{"formula": "Al4Ga5", "sg": "I4/mmm, no. 139", "case": "(211) facet", "xc": "ML-r2SCAN meta-GGA", "workfunction [eV]": 4.17}
{"formula": "Bi2TeSe2 bilayer", "xc": "ML-r²SCAN+rVV10", "remark": "this method failed a lab check", "interlayer separation energy [J/m2]": 0.291}